Machine-learning estimates for real and hypothetical materials (not first-principles results).

Cd2GeO4 (Fd-3m) by ML-r²SCAN -> elastic constant (C12) 129 GPa
Pr2Fe6Ge3 (P-62m) by ML-r²SCAN (remark: 4f moments left out) -> largest spin moment within a sphere 2.87 μB